Machine-learning estimates, not calculations

formula, theory, remark, W_sep [J m-2]
TiRe(100) deposited on terbium arsenide (100), surrogate r²SCAN+rVV10, -, 2.95
P63/mmc Hf(10-10) on I4/mmm HfH2(112), surrogate r²SCAN+rVV10, -, 3.97
Pm-3m VIr3(111) on P21 Te2O5(001), surrogate r²SCAN+rVV10, this method failed a lab check: work of separation, 1.98
I-42d CuGaS2(110) on Immm LiC(112), surrogate r²SCAN+rVV10, -, 0.98
cadmium silicon arsenide (101) deposited on indium arsenide (110), surrogate r²SCAN+rVV10, -, 0.69
nickel(001) bonded to calcium tungstate (112), surrogate r²SCAN+rVV10, this method failed a lab check: a work of adhesion's change between two substrates, 1.11
strontium(10-10) deposited on palladium monogermanide (101), surrogate r²SCAN+rVV10, -, 2.17
Ti3O(0001) deposited on strontium chloride (111), surrogate r²SCAN+rVV10, this method failed a lab check: work of separation, 1.17
ruthenium diboride (001) deposited on barium bromide (001), surrogate r²SCAN+rVV10, this method failed a lab check: work of separation, 0.88
Cmc21 Gd3GaO6(110) on C2/c SrSiO3(100), surrogate r²SCAN+rVV10, -, 1.43
tin monosulfide (100) deposited on InGaO3(0001), surrogate r²SCAN+rVV10, -, 0.39
Co(0001) on Sc-ended ScB2(0001) (aluminium diboride structure), surrogate r²SCAN+rVV10, "this method has passed no lab check, and failed one on pairs that react", 4.04
I4/mcm Hf2Si(101) on P63/mmc ZrNi3(10-10), surrogate r²SCAN+rVV10, -, 4.13
NbRu(101) deposited on barium hydride chloride (001), surrogate r²SCAN+rVV10, this method failed a lab check: work of separation, 0.76
pentamolybdenum trisilicide (110) deposited on aluminum(111), surrogate r²SCAN+rVV10, -, 3.48
AgMg(110) bonded to Co-ended cobalt monosilicide (111), surrogate r²SCAN+rVV10, "this method has passed no lab check, and failed one on pairs that react", 2.27
strontium titanate (100) deposited on potassium niobate (100), surrogate r²SCAN+rVV10, -, 1.08
Ru2B3(10-10) deposited on tin(100), surrogate r²SCAN+rVV10, -, 2.16
P21/c Pt5Se4(001) on F-43m GaN(100), surrogate r²SCAN+rVV10, this method failed a lab check: work of separation, 1.96
TiGa3(112) deposited on lanthanum monosulfide (100), surrogate r²SCAN+rVV10, -, 1.39
chromium aluminum carbide (0001) deposited on YGe(001), surrogate r²SCAN+rVV10, -, 3.05
Fm-3m PtIn2(111) on P21/m ZrTe3(10-1), surrogate r²SCAN+rVV10, -, 0.91
chromium antimonide (0001) deposited on tetragonal germanium dioxide (100), surrogate r²SCAN+rVV10, this method failed a lab check: work of separation, 1.23
Fm-3m CoSi2(110) on P-3m1 SnSe2(0001), surrogate r²SCAN+rVV10, this method failed a lab check: work of separation, 1.24